Estimates, from a fitted model

Each compound, then its ML-estimated Debye temperature Θ_D [K]
Cr2ZnTe4, 220
SrP12Os4, 500
Te2Pt0.67Au0.33, 190
LaMn0.2325Mg0.6975Sb2 (P4/nmm), 220
W2Zr2N3, 480
Rh2TaB2, 330
In3SiIr (P213), 240
LaRh2Si2, 360